| Formula | Space group | Functional | VB spin splitting [meV] |
|---|---|---|---|
| Sn5GePt4Pb4O22 | Cmcm | ML-r²SCAN + SOC | 0.00 |